These calculated values have been blurred a little, so none is exact.

Density functional theory with approximate HSE06 with spin–orbit coupling puts the E_v(Ge) - E_v(Zn0.625Mg0.375S0.25Se0.75) for the interface of Ge with Zn0.625Mg0.375S0.25Se0.75 (substrate: Ge(110)) at 2.11 eV.
Estimated interface segregation energy with respect to a bulk-like site in GaAs for Bi incorporated on As or P sites at the In0.5Ga0.5P/GaAs(001) heterojunction interface (1.56×10¹⁴ per cm²) (approximate r2SCAN meta-GGA): about -0.08 eV.
The short answer is that the approximate r²SCAN+rVV10 with HSE06 band edges E_c(PtSTe) - E_c(MoSSe) for a PtSTe/MoSSe heterobilayer is 0.14 eV.
With exchange and correlation described by approximate HSE06 with spin–orbit coupling, the E_c(GaSb) - E_c(In0.25Al0.0625Ga0.6875Sb) for the interface of In0.25Al0.0625Ga0.6875Sb with GaSb (substrate: GaSb(001)) is about -0.07 eV.
The barrier height Φ_Bp that approximate r²SCAN with HSE06 band edges assigns to the Pt3In/InAlAs2(001) interface (remark: this method failed its lab check) is about 0.35 eV.
What does approximate r2SCAN meta-GGA give for the segregation energy from bulk Si of Tl replacing Ge or Si at the interface between Ge and the Si(110) substrate (0.8×10¹⁴ per cm²)? -0.28 eV.
Note that the approximate r²SCAN (VASP, relaxed) impurity segregation energy from the bulk for an amorphous Ti0.62(Si,Ge)0.38 contact on Si0.5Ge0.5 (sample 1) with Se next to 1 Ti, 4 Ge and 1 Si atoms at void site 1 of the film is -2.2 eV.
This section concerns Mg at a substitutional site adjacent to B at a substitutional site in diamond (carbon), whose (0/−) thermodynamic transition level above the valence band edge in approximate HSE06 hybrid DFT is 2.25 eV.
According to approximate r2SCAN meta-GGA, the (0/−) thermodynamic transition level above the valence band edge for a Li atom occupying a Ga lattice site in monoclinic gallium oxide equals about 1.1 eV.
For cubic Lu2Ti2O7(110) with a cubic ZrB12(110) overlayer (remark: this method failed a lab check: a barrier's change between two metals on one substrate), the barrier height Φ_Bn expected from approximate r²SCAN+rVV10 with HSE06 band edges is 0.21 eV.
The approximate r²SCAN+rVV10 with HSE06 band edges data give the E_c(Mg2PN3) - E_c(LaGaO3) for an orthorhombic Mg2PN3(100)/orthorhombic LaGaO3(110) heterostructure as 1.73 eV.
The value we adopt for the approximate r2SCAN meta-GGA E_mig for 3D diffusion of B diffusing interstitially in α-quartz silica (No. 154, singly negative) (remark: The r2SCAN search in the smaller supercell gave a path whose top lies 0.4 eV above this path's highest saddle in that same cell) is about 2.1 eV.
Using approximate HSE06 hybrid DFT, we find that the metastable (2−/3−) thermodynamic transition level below the conduction band edge for the P vacancy in gallium phosphide (remark: v_P(-3) can rearrange into a lower defect; v_P can rearrange into a lower defect; a lower state of v_P(-3) may be missing) is about -0.46 eV.
Note that the approximate r²SCAN+rVV10 with HSE06 band edges E_v(Cr2O3) - E_v(BaSnF6) for R-3c Cr2O3(0001) on R-3 BaSnF6(11-20) is about 5.1 eV.
In this work, the impurity segregation energy from the bulk for sample 26 of the contact of amorphous Ti0.50Si0.50 on silicon with Si replaced by B at plane 3, site 2 (4 Si neighbours) at the approximate HSE06 (VASP, unrelaxed, k points: 2) level is about -1.28 eV.
Note on Se migration by the vacancy mechanism in ZnTe (F-43m, zinc-blende, on Te's site, paired with a vacancy of Te, charge 0): highest saddle-point energy for solute jumps with approximate r2SCAN meta-GGA is 1.43 eV.
Entry for a film of rhombohedral CdCN2(01-12) on rhombohedral B6O(01-12): approximate r²SCAN+rVV10 ideal work of separation = 2.3 J m⁻².
